# Estimates from a network trained on simulations for possibly hypothetical materials (not first-principles results)

Hf3 Mn4 O12 Ti1 [Pm] / ML-r²SCANh / electronic permittivity: 4.7
ordered Sn0.875Si0.125O2 [R-3] / ML-HSE06, on the structure from r²SCAN / electronic permittivity in HSE06: 4.0
Al2 O7 Sn1 Sr2 [C2/m] / ML-r2SCAN meta-GGA / electronic permittivity: 3.1
Be1 O16 Rb8 Ti4 Zn3 [C2] / ML-r2SCAN meta-GGA / electronic permittivity by r2SCAN: 3.1
Hf1 O13 Te1 W1 Zn5 [C2/c] / ML-HSE06 hybrid DFT / electronic permittivity: 4.1
Li2 O4 P1 Rb1 [I-42m] / ML-r2SCAN meta-GGA / electronic permittivity by r2SCAN: 2.5
Be1 F1 N1 O3 [R32] / ML-r2SCAN meta-GGA / electronic permittivity by r2SCAN: 2.1
Ba1 Mg1 Mo2 O8 [P-3m1] / ML-r2SCAN meta-GGA / electronic permittivity by r2SCAN: 3.0